Surrogate-model predictions

crystal  theory  interfacial work of separation [J/m^2]
I-43d Cu15Si4(110) on P4/mmm FePd(001)  ML-r²SCAN+rVV10  3.92
AlGaN2(010) [wurtzite (10-10)]/RbDyO2(0001) stack  ML-r²SCAN+rVV10  0.58